These notes report only estimates from a machine-learned model of what the named methods would give, not calculations or measurements. Some random noise has been added.

Estimated r2SCAN+rVV10 puts the relaxed separation work for La(001)/Nb2C(01-11) (anti-CdI2 structure) with S at an areal density of 4.7 nm^-2 between film and substrate (remark: this method has passed no lab check, and failed one on pairs that react) at 2.41 J/m².
For silicon containing O at an interstitial site attached to a vacancy with two Te on neighbouring lattice sites (remark: all defects neutral), the interstitial trapping energy expected from estimated HSE06 is 2.5 eV.
Property: relaxed work of adhesion; system: Rh(111) bonded to PtCoO2(11-20) (delafossite structure) with 10.4 atoms of Mg per square nanometre in between (remark: this method has passed no lab check, and failed one on pairs that react); estimated r2SCAN+rVV10 value: 3.1 J/m².
According to estimated HSE06, the binding energy (neutral pair relative to its separate neutral parts, positive if bound) for one Cu atom in an interstitial position adjacent to Al at an interstitial site in SiGe equals 0.7 eV.
Estimated r2SCAN+rVV10 | an overlayer of Co(0001) on TiC(110) (rock salt structure) with 7.6 H atoms per square nanometre at the buried interface (remark: this method has passed no lab check, and failed one on pairs that react) | relaxed work of separation (impurity left on the energetically preferred surface) | 3.50 J/m2
For the relaxed interfacial work of separation for NiAl(110) in contact with orthorhombic perovskite-type LaScO3(100) across an interface containing an amount of F equivalent to 0.62 ML (remark: not checked against measurements), the estimated r2SCAN value is 1.60 J/m2.
We consider the interface between RuAl(110) and ZrO2(111) (baddeleyite structure) containing 1.0e15 N atoms per square centimetre (remark: not checked against measurements), for which the estimated r2SCAN relaxed separation work is about 0.4 J/m².
Evaluating the interface segregation energy (referenced to the dopant inside the semiconductor, negative if the best interface site attracts it) for an extra Sc atom between lattice sites at the Tl (hcp)/Ge(111) interface (remark: an idealized interface) with estimated r2SCAN gives -1.6 eV.
Estimated HSE06 puts the binding energy (neutral pair relative to its separate neutral parts, positive if bound) for zinc-blende InP containing Cl substituting for P and interstitial Hf as nearest neighbours at -0.1 eV.
Within estimated HSE06, the binding energy (drop in energy from two distant neutral defects to one neutral pair) for MoS2 (P63/mmc) containing Ba at a site normally held by Mo and the Zr_i defect as nearest neighbours comes to about 2.47 eV.
Evaluating the defect binding energy (pair and separate parts all uncharged, positive means bound) for an extra N atom between lattice sites and a vacancy on the O sublattice on neighbouring sites in Y2O3 with estimated HSE06 gives 7.22 eV.
